## R-3c AlF3(11-20) on I41/a CaMoO4(001), fit 2
ML-r2SCAN+rVV10 with HSE06 band edges results
valence band step from CaMoO4 to AlF3: -2.8 eV

## Sr2ZnNbO6 (space group P2_1/c, #14)
ML-DFT (r2SCAN) results
estimated energy gap: 0.0 eV